Machine-learning estimates, not calculations

zinc-blende AlAs, Cu on Al's site next to interstitial Cu by ML-predicted HSE06 (remark: shallow levels aren't counted) => 0/-1 thermodynamic level (from VBM) 0.58 eV
wurtzite GaN, O_N-Mn_i pair by surrogate HSE06 (remark: shallow levels aren't counted) => +1/0 charge-state transition energy above the VBM 3.08 eV
diamond-cubic Ge (Fd-3m), nearest-neighbour configuration of the C interstitial and a vacancy on the Ge sublattice by ML-predicted HSE06 => complex binding energy with E_F at the valence band's top 2.62 eV
monoclinic ZrO2 (P21/c), vacancy left by a missing Zr atom with the La-on-Zr substitution as its nearest neighbour by ML-HSE06 (remark: shallow levels aren't counted) => 0/-1 level, VBM-referenced 1.17 eV
monoclinic HfO2, single N interstitial as a nearest neighbour of an extra Mn atom between lattice sites by estimated HSE06 => binding energy for E_F pinned at the host's own trapped hole's level -2.62 eV
Ga2O3 (C2/m), migration of interstitial Fe, β-phase, charge +4 by ML-r2SCAN => migration enthalpy 0.98 eV
θ-Al2O3 (C2/m), Cl atom occupying an O site next to substitutional F on the O sublattice by estimated HSE06 (remark: shallow levels aren't counted) => charge transition level (+2/0) below the conduction band minimum 1.33 eV
4H-SiC, Li occupying one C site as a nearest neighbour of substitutional B on the C site by estimated HSE06 => complex binding energy, B_C(0) + Li_C(+1) → B_C–Li_C(+1) 1.52 eV
diamond cubic Si (Fd-3m), Pd_Si-Be_i pair by estimated HSE06 => energy gain upon Pd_Si(0) + Be_i(0) → Pd_Si–Be_i(0) 1.17 eV
HfZrO4 (Pc), Be interstitial directly beside Ga substituting for Hf, an ordered alloy by ML-estimated HSE06 => binding energy (positive if they attract) (between neutral defects) 4.08 eV
crystalline InGaZnO4, with Ga and Zn ordered in rows, nearest-neighbour configuration of one W atom in place of a host In atom and Re substituting for Ga by surrogate HSE06 (remark: shallow levels aren't counted) => CBM-referenced depth of ε(+2/+1) 0.34 eV
hexagonal La2O3, nearest-neighbour configuration of substitutional Si on the La site and Ca occupying one La site by ML-HSE06 => complex binding energy for total charge +2 0.62 eV
zinc-blende SiGe (F-43m), extra, interstitial Cu atom paired with an extra, interstitial Na atom, an ordered alloy by ML-HSE06 (remark: shallow levels aren't counted) => +2/0 transition level relative to the CBM (downward) 0.49 eV
alpha-quartz SiO2 (P3221), Br on the O sublattice directly beside the Li-on-Si substitution by ML-predicted HSE06 => binding energy (positive if they attract) (Fermi level at the valence band's top) 2.89 eV
zinc-blende ZnS, Cl on S's site next to Mo on Zn's site by surrogate HSE06 => defect-pair binding energy for Cl_S(+1) + Mo_Zn(0) → Cl_S–Mo_Zn(+1) 0.37 eV
2H-MoS2, Ti_Mo substitutional defect and Be at an interstitial site side by side by ML-HSE06 => pair binding energy for a Fermi level at mid-gap 2.08 eV
c-BN, C on B's site next to Si on B's site by surrogate HSE06 => energy gain upon C_B(-1) + Si_B(-1) → C_B–Si_B(-2) 1.31 eV
MgO (Fm-3m), diffusing Ni interstitials, q = +1, rock-salt by surrogate r2SCAN => kinetic barrier to long-range diffusion 0.28 eV
quartz-type GeO2, interstitial P atom in charge state +1 by surrogate r2SCAN => migration enthalpy 1.44 eV
bixbyite Sc2O3, Te on O's site next to interstitial O by surrogate HSE06 (remark: shallow levels aren't counted) => transition level above valence band (+5/+4) 0.03 eV
wurtzite AlN (P63mc), one P atom in place of a host Al atom directly beside a single N interstitial by ML-estimated HSE06 (remark: shallow levels aren't counted) => transition level for +2/+1 relative to the VBM 0.88 eV
zinc-blende GaP, Br at a site normally held by P next to the Cl-on-P substitution by ML-predicted HSE06 (remark: shallow levels aren't counted) => ε(+4/+3) referenced to the valence band edge 0.66 eV
rhombohedral LaAlO3, Mg-on-La substitution in the first coordination shell of Ti occupying one La site by estimated HSE06 => neutral-state association energy 3.11 eV
zinc-blende InP, substitutional Se on the P sublattice beside Ga in place of one P atom by ML-estimated HSE06 => binding energy (positive if they attract) (Ga_P(0) + Se_P(+1) → Ga_P–Se_P(+1)) 0.17 eV